Properties predicted by machine learning

monoclinic Y3S4Cl in C2/m / ML-r2SCAN+rVV10 / hole eff. mass 1.07 mₑ
monoclinic BiRb2SbS4 in P2/m / ML-DFT-r2SCAN / hole eff. mass 1.14 mₑ
monoclinic NbAc2LiO6 in P21/c / ML-DFT-r2SCAN / hole eff. mass 3.6 mₑ
trigonal FeAcGe2O7 in P3121 / ML-r2SCAN+U / hole eff. mass 8.3 mₑ